A fitted model's guesses for materials that may not exist (not calculations).

When the ThN (100)/GaP (110) interface, lattice match 2 is calculated with ML-r²SCAN+rVV10 (remark: this method failed a lab check), the interfacial work of separation is 1.7 J/m².
We ran ML-r²SCAN+rVV10 on the TlSe (100)/GaGeTe (0001) interface (remark: this method failed a lab check) and found that its interfacial work of separation is 0.2 J/m².